Rough figures, taken from calculations and perturbed at random.

For reference, the approximate HSE06 transition level above valence band (-1/-2) for the O-Ti pair (O_{N}–Ti_{Al}) in AlN (remark: at or just beyond a band edge in HSE06) is about 5.8 eV.
The hole barrier for the Si2Y2O7/GaN interface (remark: a learned potential made the glass), according to approximate r2SCAN with hybrid band edges, is 1.64 eV.
This section concerns interstitial H next to interstitial H in wurtzite BeO (P63mc), whose metastable transition level below conduction band (+1/0) in approximate HSE06 is about 7.23 eV.
Our approximate r²SCAN estimate of the segregation energy (from the interior of GaAs) for cadmium sitting on gallium or indium sites where the In0.5Ga0.5P layer meets the underlying GaAs(001) (0.78×10¹⁴ cm⁻²) is -0.04 eV.
In this work, the hole barrier from the lower sheet into the upper for monolayer CdCl2 stacked on monolayer Sb2Te2Se (remark: this method failed a lab check: barrier for holes) at the approximate r2SCAN+rVV10 with HSE06 band edges level is 3.9 eV.
For the As-Cl pair (As_{Si}–Cl_{i}) in Si, we find the approximate HSE06 metastable transition level below conduction band (+2/+1) to be 1.0 eV.
Note on F on O's site next to interstitial N in monoclinic HfO2 (P21/c) (remark: F_O–N_i can rearrange into a lower defect): metastable transition level above valence band (+2/+1) with approximate HSE06 is 2.34 eV.
Going by approximate PBE0, the metastable transition level above valence band (+1/0) for a H interstitial in hexagonal BN should be about 4.37 eV.
We report the approximate HSE06 binding energy (positive if they attract) (Fermi level at the conduction band's bottom) for C on B's site next to Mg on B's site in BN (F-43m) as about -0.16 eV.
Modelling the Ti-Zr pair (Ti_{Al}–Zr_{Al}) in AlN with approximate HSE06, one finds that the transition level above valence band (0/-1) is 4.7 eV.
The predicted binding energy (positive if they attract) (between neutral defects) for Al on Zn's site next to Ga on Zn's site in InGaZnO4 (P2/m, an ordered alloy), using approximate HSE06, is about -0.49 eV.
We consider a hexagonal Mo2GaC(10-10)/orthorhombic YF3(010) stack (remark: this method failed a lab check: a barrier's change between two metals on one substrate), for which the approximate r2SCAN+rVV10 with HSE06 band edges electron barrier is about 3.23 eV.
Estimated segregation energy (from the interior of Si0.5Ge0.5) for Ga incorporated on Ge or Si sites at the boundary between the Si0.5Ge0.5 layer and the underlying Si(001) (1.69×10¹⁴ cm⁻²) (remark: the alloy is an ordered stand-in) (approximate r²SCAN): 0.0 eV.
Modelling pyrochlore La2Zr2O7(110) covered by D03 Fe3Si(110) (remark: this method failed a lab check: work of separation) with approximate r2SCAN+rVV10, one finds that the work of separation is about 1.2 J/m².
